Surrogate-model predictions

crystal; system; functional; remark; 0/-1 charge-state transition energy above the VBM [eV]
monoclinic HfO2; complex of Fe substituting for Hf and Y substituting for Hf; estimated HSE06; shallow levels aren't counted; 0.95